{"compound": "Mg-Al-Zn-Ga compound Mg9Al6Zn60Ga5", "space_group": "P-6m2, No. 187", "method": "ML-DFT (r2SCAN)", "plasma frequency [eV]": 4.67}
{"compound": "lanthanum scandium carbide La5Sc3C8", "space_group": "R-3m, No. 166", "method": "ML-DFT (r2SCAN)", "plasma frequency [eV]": 2.65}